These calculated values have been blurred a little, so none is exact.

As for a vacant gallium site complexed with substitutional selenium on the arsenic site in zinc-blende AsGa (F-43m, No. 216), the E_CBM - E(0/-) with approximate HSE comes out at 0.5 eV.
Estimated E_CBM - E(+/0) for O on C's site next to S on C's site in C (Fd-3m) (remark: O_C–S_C(0) has rearranged away from the named sites) (approximate HSE): about 3.41 eV.
The short answer is that the approximate HSE E_CBM - E(0/-) for a nitrogen antisite on the boron site complexed with substitutional magnesium on the boron site in h-BN (P6_3/mmc, No. 194) is about 2.10 eV.
For Be on Si's site next to S on C's site in 4H-SiC (P63mc), the approximate HSE E_CBM - E(+/0) is about 3.51 eV.
Modelling substitutional zirconium on the aluminum site complexed with substitutional silicon on the aluminum site in α-Al2O3 (remark: some electrons of Si_Al–Zr_Al(-3) may be the host's own; some electrons of Si_Al–Zr_Al(-4) may be the host's own) with approximate HSE, one finds that the E_CBM - E(3-/4-) is about 0.5 eV.
For substitutional yttrium on the zirconium site complexed with substitutional yttrium on the zirconium site in monoclinic O2Zr, the E_CBM - E(0/2-) at the approximate HSE level of theory is 3.50 eV.
Evaluating the E_CBM - E(-/2-) for a vacant nitrogen site complexed with substitutional silicon on the boron site in c-BN with approximate HSE gives about 1.21 eV.
The E_CBM - E(+/0) that approximate HSE assigns to As on N's site next to Sc on Ga's site in wurtzite GaN (P63mc) is about 2.5 eV.
When a vacant oxygen site complexed with substitutional lanthanum on the aluminum site in sapphire (Al2O3) is treated with approximate HSE, the E_CBM - E(+/0) is 3.2 eV.
The approximate HSE value of the E_CBM - E(-/2-) for substitutional indium on the tin site complexed with substitutional gallium on the tin site in rutile O2Sn (P4_2/mnm, No. 136) is 1.3 eV.
At the approximate HSE level, the E_CBM - E(3+/+) for a vacant oxygen site complexed with substitutional silicon on the aluminum site in theta-Al2O3 (remark: Si_Al–v_O(+3) has rearranged away from the named sites) is 3.64 eV.
[approximate HSE] The E_CBM - E(2+/+) for a vacant nitrogen site complexed with substitutional oxygen on the nitrogen site in hexagonal BN (remark: O_N–v_N(+1) has rearranged away from the named sites; O_N–v_N can rearrange into a lower defect) is about 3.7 eV.
The entry for Ca on Ga's site next to Mn on Ga's site in wurtzite GaN (P63mc) records the approximate HSE E_CBM - E(+/0) as about 2.29 eV.
